# Machine-learning estimates for known or invented materials (not calculations)

crystal, space group, method, interband ε2 (1.25 eV)
Pd4Cu5, I4/mmm, ML-r²SCAN, 27.4
Ti₂V₃Fe₅Te₁₀N₅, P3m1, ML-r²SCAN+rVV10, 15.5
Ba3PtZn, P21/m, ML-r²SCAN, 18.9
HfTa2Mo3, P4/mmm, ML-r²SCAN, 23.8
ScLa3Ru, Pm-3m, ML-r²SCAN, 26.4
Hf₂TiZn, P4/mmm, ML-r²SCAN, 32.2
Nd₃ThN₄, Cmmm, ML-r²SCAN, 0.78
Y₄VCBi, Cmcm, ML-r²SCAN, 18.6
BPtSn, P-62m, ML-r²SCAN, 29.6
Ba₂Ag₂In, C2/m, ML-r²SCAN, 23.7
Sr₂ScSi, Amm2, ML-r²SCAN, 15.3
La₄Cu₃Ti, Pmm2, ML-r²SCAN, 37.9
La₆CoPdPt₂, R3, ML-r²SCAN, 30.1
CaFeCu5BSe8, I-42m, ML-r²SCAN, 5.26
Ba3In8Au3, C2/m, ML-r²SCAN, 35.5
Ta₂VPt₈, I-4m2, ML-r²SCAN, 33.1
CaNiCu2Si2, P-3m1, ML-r²SCAN, 15.3
Y₃Al₂Si₄Pd₃Pt₆, P-4, ML-r²SCAN, 27.1
SrCo₉Ge₄, I4/mcm, ML-r²SCAN, 33.0
Cd₂TiNbO₆, P4/mmm, ML-r²SCAN+U, 0.351
SrPt4Ga, C2, ML-r²SCAN, 32.5
Sr₅Li₂Tb₁₀CuSn₉, P6₃/mcm, ML-r²SCAN, 17.4
ordered RuGe₀.₂Sn₀.₈, P4/m, ML-r²SCAN, 19.4
La₅Ni₂, Ibam, ML-r²SCAN, 38.7
BaMgRhIn3, Pmma, ML-r²SCAN, 21.2
Ti₃Cu₆RuAu₂, P4mm, ML-r²SCAN, 30.5
TiNb5Sn2, C2, ML-r²SCAN, 34.3
LaCaAlN, P4/nmm, ML-r²SCAN, 12.3
Ca₃Cu₄Pt₄, Immm, ML-r²SCAN, 23.3
Co₃As, Cmcm, ML-r²SCAN, 33.9
Y₃CoCuAgSe₄, Pmc2₁, ML-r²SCAN+rVV10, 9.6
MgZrNi₁₀SbP, R-3m, ML-r²SCAN, 40.8